Estimated by a model fitted to DFT

surrogate HSE06 gives Al on Si's site next to Te on Si's site in beta-SiC a binding energy (positive if they attract) (Fermi level at mid-gap) of 0.85 eV.
estimated HSE06 predicts that an extra K atom between lattice sites next to a single Na atom replacing Hf in monoclinic HfO2 has a binding energy for Na_Hf(-3) + K_i(+1) → Na_Hf–K_i(-2) of 1.5 eV.